## hexagonal Sc3IrGa5 in P-62m, hexagonal
ML-r2SCAN results
Poisson ratio: 0.235

## hexagonal Ni5Ir in P-62m, hexagonal
ML-r2SCAN results
Poisson ratio: 0.331

## La4RuGa3 in Pmm2
ML-r2SCAN results
Poisson ratio: 0.347

## monoclinic La2CoAgGa in P2_1/m, monoclinic
ML-r2SCAN results
Poisson ratio: 0.379

## hexagonal LaMgTl in P6_3/mmc, hexagonal
ML-r2SCAN results
Poisson ratio: 0.204

## tetragonal MgZn2Ni3F12 in P-4, tetragonal
ML-r2SCAN results
Poisson ratio: 0.339

## MgFe7Sn7Ir6 in P31m
ML-r2SCAN results
Poisson ratio: 0.344

## triclinic SmHfScSiO7 in P-1, triclinic
ML-r2SCAN results
Poisson ratio: 0.298

## Ga2TaAsO8 in Imm2
ML-r2SCAN results
Poisson ratio: 0.286

## Ba7CaLa4Cu8Sb16 in C2/m
ML-r2SCAN+rVV10 results
Poisson ratio: 0.259

## trigonal GdGeSbO6 in P312, trigonal
ML-r2SCAN results
Poisson ratio: 0.298

## orthorhombic SrCoMn2 in Pmmn, orthorhombic
ML-r2SCAN results
Poisson ratio: 0.251

## triclinic Ir6Ni5Ga in P-1, triclinic
ML-r2SCAN results
Poisson ratio: 0.305

## triclinic RhHfF6 in P-1, triclinic
ML-r2SCAN results
Poisson ratio: 0.154

## SrPd2V in R-3m
ML-r2SCAN results
Poisson ratio: 0.331

## tetragonal TiNiRhIn in I-4m2, tetragonal
ML-r2SCAN results
Poisson ratio: 0.338

## monoclinic Ba2Sc8Te3Se6 in C2, monoclinic
ML-r2SCAN results
Poisson ratio: 0.273

## hexagonal Y6In2Au in P-62m, hexagonal
ML-r2SCAN results
Poisson ratio: 0.289

## Cu2In in P63/mmc
ML-r2SCAN results
Poisson ratio: 0.345

## trigonal Sr4Co in P-31m, trigonal
ML-r2SCAN+rVV10 results
Poisson ratio: 0.258

## orthorhombic Ag3BiS4 in Pmn2_1, orthorhombic
ML-r2SCAN results
Poisson ratio: 0.430

## hexagonal Pd2Au3Zr3 in P-62m, hexagonal
ML-r2SCAN results
Poisson ratio: 0.349

## orthorhombic SrB2O4F in Pbca, orthorhombic
ML-r2SCAN results
Poisson ratio: 0.301

## orthorhombic Y2In3Ga2 in Cmmm, orthorhombic
ML-r2SCAN results
Poisson ratio: 0.263

## cubic La6ScSb2 in Fm-3m, cubic
ML-r2SCAN results
Poisson ratio: 0.280

## tetragonal Rb3CdH5 in I4/mcm, tetragonal
ML-r2SCAN results
Poisson ratio: 0.227

## tetragonal FeTeZn2 in I4/mmm, tetragonal
ML-r2SCAN results
Poisson ratio: 0.292

## rhombohedral Zr12Pd7Au6 in R-3m, rhombohedral
ML-r2SCAN results
Poisson ratio: 0.383

## UPt6Sb in P4/mmm
ML-r2SCAN results
Poisson ratio: 0.411

## tetragonal ThPaSi4Ru2Rh2 in I4/mmm, tetragonal
ML-r2SCAN results
Poisson ratio: 0.280

## rhombohedral Ti2MnPt9 in R-3m, rhombohedral
ML-r2SCAN results
Poisson ratio: 0.316

## LiNbO3 in R-3
ML-r2SCAN results
Poisson ratio: 0.307